Machine-learning estimates, not calculations

According to estimated r2SCAN+rVV10, Pm-3m BaSnO3(100)/I-4 InPS4(100) has a work of separation of 0.31 J/m².
At the estimated r2SCAN+rVV10 level, P4/mmm TaRu(101) on F-43m Li2AgSb(100) (remark: this method failed a lab check: work of separation) shows a work of separation of 2.14 J/m².
At the estimated r2SCAN+rVV10 level, Im-3m W(110) on P63/mmc Ti2GaC(0001) shows a work of separation of 5.17 J/m².
According to estimated r2SCAN+rVV10, F-43m CdSe(110)/P4/nmm LaCuOSe(100) has a work of separation of 0.56 J/m².
According to estimated r2SCAN+rVV10, I41/a CaWO4(001)/Cmc21 Ca3Ti2O7(100) has a work of separation of 1.34 J/m².
According to estimated r2SCAN+rVV10, P63/mmc ScTe(10-10) on P6/mmm LaCu2(10-11) has a work of separation of 0.86 J/m².
According to estimated r2SCAN+rVV10, Imma BaAg2(011)/Fm-3m Co(110) has a work of separation of 1.93 J/m².
According to estimated r2SCAN+rVV10, an Y(0001) coating on Ta-terminated TaN(0001) (ε-TaN structure) (remark: this method has passed no lab check, and failed one on pairs that react) has a work of separation of 4.13 J/m².